Estimates for ideal, clean interfaces

formula	theory	remark	result
Pm(0001) on a sodium(110) substrate	ML-predicted r2SCAN+rVV10	-	ideal work of separation (W_sep) 0.94 J m⁻²
P6/mmm YGa2(0001) on P63mc CdS(11-20)	ML-predicted r2SCAN+rVV10	this method failed a lab check: work of separation	ideal work of separation (W_sep) 2.26 J m⁻²
rhodium(110) on a BiGaO3(001) substrate	ML-predicted r2SCAN+rVV10	this method failed a lab check: work of separation	ideal work of separation (W_sep) 1.35 J m⁻²
zirconium(0001)/hafnium germanate (001) (scheelite structure)	ML-predicted r2SCAN+rVV10	this method failed a lab check: a work of adhesion's change between two substrates	separation work 3.86 J m⁻²
iron(110) on a Rb2PtS2(011) substrate	ML-predicted r2SCAN+rVV10	this method failed a lab check: work of separation	ideal work of separation (W_sep) 0.46 J m⁻²
MgPd(111) on a zirconium(0001) substrate	ML-predicted r2SCAN+rVV10	-	ideal work of separation (W_sep) 3.35 J m⁻²
yttrium platinum antimonide (110) on an iridium triantimonide (110) substrate	ML-predicted r2SCAN+rVV10	-	ideal work of separation (W_sep) 1.88 J m⁻²
P63/mmc Ti2InN(0001) on P6/mmm YbSi2(10-11)	ML-predicted r2SCAN+rVV10	-	ideal work of separation (W_sep) 3.5 J m⁻²
nickel monoboride (110) on a ZrPtGe(001) substrate	ML-predicted r2SCAN+rVV10	-	ideal work of separation (W_sep) 3.49 J m⁻²
calcium(111) on a Ti6Ge5(010) substrate	ML-predicted r2SCAN+rVV10	-	ideal work of separation (W_sep) 1.93 J m⁻²
BaAg2(011) on a molybdenum monoboride (001) substrate	ML-predicted r2SCAN+rVV10	-	ideal work of separation (W_sep) 1.85 J m⁻²
Pmmn CuTe(001) on Pm-3m Pd3Sn(100)	ML-predicted r2SCAN+rVV10	-	ideal work of separation (W_sep) 1.71 J m⁻²
zirconium(0001)/aluminum fluoride (01−12) (rhombohedral trifluoride structure)	ML-predicted r2SCAN+rVV10	this method failed a lab check: a work of adhesion's change between two substrates	separation work 1.17 J m⁻²
C2/c Ta2O5(110) on P-3m1 La2O3(0001)	ML-predicted r2SCAN+rVV10	-	ideal work of separation (W_sep) 1.51 J m⁻²
HfIr3(110) on a palladium monotelluride (10-11) substrate	ML-predicted r2SCAN+rVV10	-	ideal work of separation (W_sep) 3.09 J m⁻²
ZrIr3(100) on a Pt3Ge(101) substrate	ML-predicted r2SCAN+rVV10	-	ideal work of separation (W_sep) 4.65 J m⁻²
osmium(10-11) on a SrGa4O7(100) substrate	ML-predicted r2SCAN+rVV10	this method failed a lab check: work of separation	ideal work of separation (W_sep) 2.67 J m⁻²
CuZn(110)/barium sulfate (100) (baryte structure)	ML-predicted r2SCAN+rVV10	this method failed a lab check: a work of adhesion's change between two substrates	separation work 0.51 J m⁻²
barium triselenide (100) on a CaZnF4(112) substrate	ML-predicted r2SCAN+rVV10	-	ideal work of separation (W_sep) 0.69 J m⁻²
YNi2(111) on a GST124(0001) substrate	ML-predicted r2SCAN+rVV10	this method failed a lab check: work of separation	ideal work of separation (W_sep) 1.96 J m⁻²
lutetium(10-10) on a ditantalum nitride (0001) substrate	ML-predicted r2SCAN+rVV10	-	ideal work of separation (W_sep) 4.35 J m⁻²
ZrRu(110) on a pentavanadium trisilicide (110) substrate	ML-predicted r2SCAN+rVV10	-	ideal work of separation (W_sep) 4.36 J m⁻²
MgCu2(111) on a tin dioxide (101) substrate	ML-predicted r2SCAN+rVV10	this method failed a lab check: work of separation	ideal work of separation (W_sep) 2.79 J m⁻²
P-6m2 ZrTe(10-11) on Im-3m Mo(110)	ML-predicted r2SCAN+rVV10	-	ideal work of separation (W_sep) 3.39 J m⁻²